1. hexagonal RhBr2F in P63/mmc: ML-r2SCAN+rVV10 electron mass (in the ab plane) 1.27 m_e
2. monoclinic LaAlTeO6 in C2/c: ML-r2SCAN+U shifted to the HSE06 gap onset of direct absorption at 1 per μm 5.80 eV
3. tetragonal VO(SbO4) in P4/n: ML-r2SCAN+D4 Young's modulus 101 GPa
4. AcNiAsO in P4/nmm: ML-r2SCAN interband ε2 (2 eV) 4.18
5. PbPd3 in Pm-3m: ML-r2SCAN cohesive energy 4.01 eV/atom
6. rhombohedral MgMnF6 in R-3, at 300 K: ML-r2SCAN+U median free path (heat carriers) 25.2 nm
7. rhombohedral Sc2Ru2Ge2B in R3m: ML-r2SCAN sunlight absorbed by an opaque piece 51.3 %
8. monoclinic Sr5GeSe6 in C2/m: ML-r2SCAN+SOC valence spin splitting 0.00 meV